According to ML-r2SCAN+rVV10, Cu (111) (Fm-3m)/Ba2MgWO6 (110) (Fm-3m), fit 2 (remark: this method failed a lab check) has a work of separation per unit area of 0.93 J m⁻².
According to ML-r2SCAN+rVV10, Li3N (10-10) (P6/mmm)/HoRh (100) (Pm-3m), fit 4 (remark: this method failed a lab check) has a work of separation per unit area of 2.23 J m⁻².
At the ML-r2SCAN+rVV10 level, Fe2B (101) (I4/mcm)/GeTe (111) (Fm-3m) (remark: this method failed a lab check) shows a work of separation per unit area of 1.97 J m⁻².
At the ML-r2SCAN+rVV10 level, BaTe (100) (Fm-3m)/ZrO2 (101) (P42/nmc) (remark: this method failed a lab check) shows a work of separation per unit area of 0.64 J m⁻².
At the ML-r2SCAN+rVV10 level, Fddd SrN6(011) on I-42d SiO2(001), fit 2 (remark: this method failed a lab check) shows a work of separation per unit area of 1.49 J m⁻².
According to ML-r2SCAN+rVV10, SrTl (111) (Pm-3m)/Mo2B (101) (I4/mcm), fit 3 (remark: this method failed a lab check) has a work of separation per unit area of 2.41 J m⁻².
At the ML-r2SCAN+rVV10 level, GaP (110) (F-43m)/CsPbF3 (110) (Pm-3m) (remark: this method failed a lab check) shows a work of separation per unit area of 0.57 J m⁻².
According to ML-r2SCAN+rVV10, CuBr (111)B (F-43m)/Rb2O (111) (Fm-3m), fit 3 (remark: this method failed a lab check) has a work of separation per unit area of 0.83 J m⁻².
According to ML-r2SCAN+rVV10, Li3NbO4 (110) (I-43m)/CdSe (110) (F-43m) (remark: this method failed a lab check) has a work of separation per unit area of 0.41 J m⁻².
At the ML-r2SCAN+rVV10 level, PtS2 (0001) (P-3m1)/BaPdS2 (010) (Cmcm) (remark: this method failed a lab check) shows a work of separation per unit area of 0.46 J m⁻².
According to ML-r2SCAN+rVV10, LaNbO4 (010) (C2/c)/CaF2 (110) (Fm-3m) (remark: this method failed a lab check) has a work of separation per unit area of 0.91 J m⁻².
At the ML-r2SCAN+rVV10 level, Cs2SnCl6 (110) (Fm-3m)/Si2N2O (110) (Cmc21) (remark: this method failed a lab check) shows a work of separation per unit area of 0.44 J m⁻².
According to ML-r2SCAN+rVV10, F-43m InAs(100) on Pnma BaCl2(001) (remark: this method failed a lab check) has a work of separation per unit area of 0.43 J m⁻².
At the ML-r2SCAN+rVV10 level, ZrO2 (110) (Pca21)/Bi2TeO5 (100) (Aem2) (remark: this method failed a lab check) shows a work of separation per unit area of 1.19 J m⁻².
According to ML-r2SCAN+rVV10, BaS3 (100) (P-421m)/InSb (110) (F-43m) (remark: this method failed a lab check) has a work of separation per unit area of 0.64 J m⁻².
At the ML-r2SCAN+rVV10 level, I-4 ZnGa2S4(100) on Fm-3m Co2MnSn(100) (remark: this method failed a lab check) shows a work of separation per unit area of 2.13 J m⁻².
According to ML-r2SCAN+rVV10, SrTiO3 (100) (Pm-3m)/ZnO (100) (Fm-3m) (remark: this method failed a lab check) has a work of separation per unit area of 2.18 J m⁻².
At the ML-r2SCAN+rVV10 level, Pm-3m ZrRh3(111) on Pnma SrCaSi(100) (remark: this method failed a lab check) shows a work of separation per unit area of 2.00 J m⁻².
At the ML-r2SCAN+rVV10 level, Ti2O3 (11-20) (R-3c)/MgO (100) (Fm-3m) (remark: this method failed a lab check) shows a work of separation per unit area of 1.20 J m⁻².
According to ML-r2SCAN+rVV10, ErNiSb (110) (F-43m)/SnO2 (101) (P42/mnm), fit 3 (remark: this method failed a lab check) has a work of separation per unit area of 2.32 J m⁻².
According to ML-r2SCAN+rVV10, Fm-3m Rb2S(110) on Cm InGa3N4(010) [wurtzite (11-20)] (remark: this method failed a lab check) has a work of separation per unit area of 0.78 J m⁻².
At the ML-r2SCAN+rVV10 level, CsAgO (110) (I4/m)/SnO2 (110) (P42/mnm) (remark: this method failed a lab check) shows a work of separation per unit area of 0.67 J m⁻².
At the ML-r2SCAN+rVV10 level, Pm-3m BaMoO3(100) on Cmce P(010) (remark: this method failed a lab check) shows a work of separation per unit area of 1.01 J m⁻².
At the ML-r2SCAN+rVV10 level, Tl2PtCl6 (110) (Fm-3m)/ZnS (110) (F-43m) (remark: this method failed a lab check) shows a work of separation per unit area of 0.27 J m⁻².
At the ML-r2SCAN+rVV10 level, TaSe3 (001) (P21/m)/ZnSiN2 (010) (Pna21) (remark: this method failed a lab check) shows a work of separation per unit area of 0.43 J m⁻².
According to ML-r2SCAN+rVV10, R-3m TlErS2(0001) on P213 RuGe(100) (remark: this method failed a lab check) has a work of separation per unit area of 0.75 J m⁻².
At the ML-r2SCAN+rVV10 level, LaB6 (111) (Pm-3m)/Ga2AsP (100) (P-4m2) [zincblende (110)], fit 2 (remark: this method failed a lab check) shows a work of separation per unit area of 0.93 J m⁻².
According to ML-r2SCAN+rVV10, SnF3 (111) (Fm-3m)/Ba3Nb2O8 (01-15) (R-3m), fit 2 (remark: this method failed a lab check) has a work of separation per unit area of 0.99 J m⁻².
At the ML-r2SCAN+rVV10 level, AlP (100) (F-43m)/SrTiO3 (100) (Pm-3m), fit 2 (remark: this method failed a lab check) shows a work of separation per unit area of 1.90 J m⁻².
According to ML-r2SCAN+rVV10, Fddd BaAu2P4(001) on Fm-3m Cu(100) (remark: this method failed a lab check) has a work of separation per unit area of 2.12 J m⁻².
According to ML-r2SCAN+rVV10, CdS (110) (F-43m)/La2O3 (01-11) (P-3m1), fit 3 (remark: this method failed a lab check) has a work of separation per unit area of 0.77 J m⁻².
According to ML-r2SCAN+rVV10, Fd-3m MgCu2(111) on Cmc21 WP2(111) (remark: this method failed a lab check) has a work of separation per unit area of 2.70 J m⁻².